Estimated by a model fitted to DFT

According to ML-estimated HSE06, interstitial H next to interstitial Mn in monoclinic HfO2 [P21/c] has a binding energy of the +2 complex of 0.04 eV. According to ML-HSE06, Cd at a site normally held by Si immediately neighbouring B on the Si sublattice in α-quartz SiO2 has a binding energy in the neutral charge state of 1.72 eV.